crystal  symmetry  case  functional  remark  result
BaAgNbSe4  P21/m  -  ML-r²SCAN+rVV10  without LO-TO splitting  highest zone-center phonon 322 cm-1
Ba2MgB2S6  C2/m  S vacancy defect  ML-DD-RSH-CAM  further charges may be stable  transition level above valence band (0/-1) 3.55 eV
palladium ditelluride/monolayer tin monosulfide junction  -  -  ML-r²SCAN+rVV10  -  unrelaxed work of separation 0.39 J/m²
LaTb2Se4  Cmcm  neutral Se vacancy, Se-rich  ML-r²SCAN+rVV10  -  formation energy 4.56 eV
Zn2CrGaCo2Ni9  Cc  -  ML-r²SCAN  -  plasma frequency 2.86 eV
ScTiCoIr  F-43m  -  ML-r²SCAN  -  estimated band gap 0.00 eV
AuMnAsO6  P42nm  -  ML-r²SCAN+U  -  electron effective mass 0.83 m_e
MgCaO2  P4/mmm  -  ML-PBEsol+U  -  static dielectric constant 25.4